Machine-learning estimates, not calculations

crystal & method & remark & ideal work of separation [J/m^2] \\
\hline
I4/mmm TiAl3(112) on P63/mmc Ta3AlC2(0001) & surrogate r²SCAN+rVV10 & - & 4.2 \\
Nb$_{2}$Se(001)/Mo(100) & surrogate r²SCAN+rVV10 & - & 2.7 \\
BaAg$_{2}$(011)/RbO(011) & surrogate r²SCAN+rVV10 & this method failed a lab check: work of separation & 0.5 \\
PtCoO$_{2}$(01$\bar{1}$2)/fcc Co(110) & surrogate r²SCAN+rVV10 & - & 2.9 \\
LaAlO$_{3}$(10$\bar{1}$4)/Fe(110) interface & surrogate r²SCAN+rVV10 & this method failed a lab check: a work of adhesion's change between two substrates & 1.5 \\
Pm-3m Mg3NF3(100) on P4mm BaTiO3(100) & surrogate r²SCAN+rVV10 & - & 2.9 \\
K$_{3}$Bi(10$\bar{1}$0)/hexagonal GaN(10$\bar{1}$0) & surrogate r²SCAN+rVV10 & - & 1 \\
ScS(100)/CoGe(001) & surrogate r²SCAN+rVV10 & - & 2.5 \\
P21/m HfTe3(001) on P3m1 CuScS2(11-20) & surrogate r²SCAN+rVV10 & this method failed a lab check: work of separation & 0.4 \\
I4/mcm AgAuF4(100) on Pbcn CaNb2O6(100) & surrogate r²SCAN+rVV10 & - & 0.8 \\
Cmcm TaB(010) on Fm-3m Pt(111) & surrogate r²SCAN+rVV10 & - & 6 \\
InTe(110)/monoclinic MoO$_{2}$(10$\bar{1}$) & surrogate r²SCAN+rVV10 & - & 0.6 \\
Hf(10$\bar{1}$1)/CuAlS$_{2}$(101) & surrogate r²SCAN+rVV10 & this method failed a lab check: work of separation & 2.3 \\
Pm-3m LuMg(100) on R-3m Sb2Te3(0001) & surrogate r²SCAN+rVV10 & this method failed a lab check: work of separation & 2.7 \\
Sr-terminated SrZrO$_{3}$(010)/Cu(111) interface & surrogate r²SCAN+rVV10 & this method failed a lab check: a work of adhesion's change between two substrates & 1.2 \\
PbSb$_{2}$O$_{6}$(10$\bar{1}$1)/CaGeN$_{2}$(100) & surrogate r²SCAN+rVV10 & - & 2.2 \\
CaO(110)/Ir(001) interface & surrogate r²SCAN+rVV10 & this method failed a lab check: a work of adhesion's change between two substrates & 2 \\
FeB(001)/cubic GaN(100) & surrogate r²SCAN+rVV10 & this method failed a lab check: work of separation & 3.8 \\
CrB(010)/RbO(001) & surrogate r²SCAN+rVV10 & this method failed a lab check: work of separation & 0.5 \\
TmTl(110)/ScAl$_{3}$(110) & surrogate r²SCAN+rVV10 & - & 2.1 \\
CaNb$_{2}$O$_{6}$(100)/Ge$_{2}$ON$_{2}$(100) & surrogate r²SCAN+rVV10 & - & 1.6 \\
ScGe(111)/Ga$_{2}$Te$_{5}$(101) & surrogate r²SCAN+rVV10 & this method failed a lab check: work of separation & 1 \\
P63/mmc Pt2Si3(0001) on P63/m Ca5P3O12F(11-20) & surrogate r²SCAN+rVV10 & this method failed a lab check: work of separation & 0.9 \\
Y$_{3}$Ge$_{5}$(010)/DyH$_{2}$(110) & surrogate r²SCAN+rVV10 & - & 1.4 \\